# Properties predicted by machine learning for possibly hypothetical materials (not calculations)

[ML-r2SCAN+rVV10] amorphous Zr64Si25Ga11 oxide (remark: a learned potential made the glass): formation energy = -3.3 eV/atom
[ML-r2SCAN+rVV10] a-Ti₆₅Ge₈P₁₁S₁₆ (at.%) (remark: a learned potential made the glass): formation energy = -0.9 eV/atom
[ML-r2SCAN+rVV10] a-B₂O₃–BaO (49.3 mol% B₂O₃, 50.7 mol% BaO) (remark: a learned potential made the glass): formation energy = -2.9 eV/atom
[ML-DFT (r2SCAN)] Ca₇₂La₁₇Zr₁₁ metallic glass (at.%) (remark: a learned potential made the glass): formation energy = 0.1 eV/atom